Estimates, from a fitted model

# ML-estimated band gap [electron volts]
Be₀.₂₅Cd₀.₇₅Ga₂Se₄ is 2.54
CdSnS₂ is 1.70
NiZr₂AgF₁₁ is 4.44
Rb2LiGdBr6 is 4.85
RbCr₂O₆ is 1.55
CsKP2Se8 is 2.29
Li2CdSiSe4 is 2.82
CsRb2InCl6 is 4.79
Bi1.8In0.2Se3 is 0.61
RbNb₃(LaO₃)₄ is 1.72
Cr₂TiO₈ is 1.82
CsCe₂CuO₄ is 2.47
NaSi2P3 (Cmc21) is 2.08
Na2TiTeS6 is 1.63
Bi2AuS4Cl (C2/m) is 1.15
Pb1.8Cu1.2OI3Br is 1.57
Cs₃Tb₂CuSe₁₂ is 1.47
Cs₃Hg₂Cl₇ is 3.74
Cd0.92Zn0.08Se is 1.77
V₀.₈Sb₀.₂Br₃ is 1.80
Li3RbSe2 is 3.53
MoS₀.₁₃Se₁.₈₇ is 1.53
Ga₂Ag₂SiS₆ is 3.07
Cd₂YGaS₅ is 2.79
NaAlBP2HO9 is 7.78
Ba3BiSe3F3 is 1.58
CuAl0.3Ga0.7Te2 is 1.46
K₀.₆Na₁.₄Pr₂Ti₃S₁₀ is 1.09
CaGeN₂ is 3.71
Ge₀.₀₅SPb₀.₉₅ is 0.55
SrMn2TeO11 is 1.70
Cu₂InGaS₄ (I-42m) is 1.82